Pt(111) bonded to MgO(110) (rock salt structure) by ML-r2SCAN+rVV10 → interfacial separation 2.2 Å
Cu$_2$ZnSiTeS$_3$ [#8], Zn-site Ni (NiZn) by ML-DD-RSH-CAM (remark: further charges may be stable) → (0/-) charge transition level below the CBM 0.9 eV
CsNb4O12 [Im-3m] by ML-DFT-r2SCAN → interband contribution to ε$_2$ at 5 eV 3.0
nickel gallium germanide (Ni$_5$Ga$_3$Ge$_2$) [#63] by ML-DFT-r2SCAN → universal elastic anisotropy index 0.22
HfMn4F2 [Cmcm] by ML-DFT-r2SCAN → electronic density of states at the Fermi level N(E$_F$) 0.40 per eV per atom
BeTe [P63mc], (21-30) surface, from the bulk band edges by ML-DFT-r2SCAN → EA 2.7 eV
strontium iron oxide (Sr$_2$Fe$_7$O$_{11}$) [#12] by ML-r2SCAN+U shifted to the HSE06 gap → predicted excess of the optical onset over the energy gap 0.13 eV
LaCuIn3 [I4mm] by ML-DFT-r2SCAN → width of the photon-energy range with hyperbolic dispersion 0.00 eV
Ba$_2$Pt$_5$Ga intermetallic [#107] by ML-DFT-r2SCAN → elastic stiffness C11 148 GPa
barium lutetium sodium oxide (Ba$_{12}$Lu$_5$Na$_9$O$_{42}$) [#87] by ML-r2SCANh → predicted smallest valence-to-conduction band separation at the same k-point 4.1 eV
La$_3$Pd$_2$In$_9$ intermetallic [#71] by ML-DFT-r2SCAN → ħω of the lowest plasmon 12 eV
CH8CuTa2O5P2 [C2/c] by ML-r2SCAN+rVV10 → bulk modulus 31 GPa